Estimates for ideal, clean interfaces

α-V3S(100)/hexagonal Mo2GaC(0001) junction by surrogate r2SCAN+rVV10 -> work of separation 4.41 J/m²
cubic V3Si(100)/monoclinic BiVO4(110) junction by surrogate r2SCAN+rVV10 (remark: this method failed a lab check: work of separation) -> work of separation 2.75 J/m²
Fm-3m LaSe(100) on Fm-3m NbN(100) by surrogate r2SCAN+rVV10 -> work of separation 1.24 J/m²
Nb(110) on Na2O(111) (antifluorite structure) by surrogate r2SCAN+rVV10 (remark: this method failed a lab check: a work of adhesion's change between two substrates) -> work of separation 0.41 J/m²
tetragonal Hf3Si2(110)/monoclinic HgCdO2(100) junction by surrogate r2SCAN+rVV10 (remark: this method failed a lab check: work of separation) -> work of separation 4.55 J/m²
Ti(0001) on LiYF4(112) (scheelite structure) by surrogate r2SCAN+rVV10 (remark: this method failed a lab check: a work of adhesion's change between two substrates) -> work of separation 1.09 J/m²
rhombohedral PdCoO2(0001)/cubic NdB6(111) junction by surrogate r2SCAN+rVV10 -> work of separation 4.28 J/m²
tetragonal Ba2ZrO4(001)/orthorhombic CaCl2(010) junction by surrogate r2SCAN+rVV10 -> work of separation 0.42 J/m²